Estimated by a model fitted to DFT

HfZrO4 in Pc, Re_Zr-Sr_Hf complex, an ordered alloy | ML-estimated HSE06 | binding energy evaluated at the conduction band's bottom: -0.73 eV
monoclinic HfO2 in P21/c, Al on Hf's site next to Lu on Hf's site | estimated HSE06 | binding energy (positive if they attract) (Al_Hf(0) + Lu_Hf(0) → Al_Hf–Lu_Hf(0)): 1.52 eV
molybdenite (MoS2) in P63/mmc, nearest-neighbor pair of a V_Mo vacancy and a Sb atom occupying a Mo site | ML-estimated HSE06 (remark: shallow levels aren't counted) | -2/-3 transition level relative to the CBM (downward): 0.24 eV
wurtzite AlN, Fe_Al substitutional defect as a nearest neighbour of the Ge_Al substitutional defect | ML-estimated HSE06 | energy lowering upon pairing, Fe_Al(0) + Ge_Al(+1) → Fe_Al–Ge_Al(+1): -0.01 eV
θ-Al2O3, Ba_Al-Co_i complex | ML-HSE06 (remark: shallow levels aren't counted) | energy of the 0/-1 transition above the valence band top: 5.98 eV
CuAu-type InGaAs2, Sc_Ga-V_In complex, an ordered alloy | ML-predicted HSE06 (remark: shallow levels aren't counted) | transition level above valence band (0/-1): 0.14 eV
hexagonal La2O3 in P-3m1, C replacing an O atom next to Cl in place of one O atom | estimated HSE06 (remark: shallow levels aren't counted) | energy of the 0/-1 transition above the valence band top: 3.46 eV
crystalline InGaZnO4, with Ga and Zn ordered in rows, Si_In-V_In pair | estimated HSE06 | binding energy, neutral complex from neutral partners: 2.52 eV